| compound | space group | theory | heat of formation [eV per atom] |
|---|---|---|---|
| tetragonal Sc₂CuPd₃Si₄ | P-4m2 | ML-r²SCAN | -0.70 |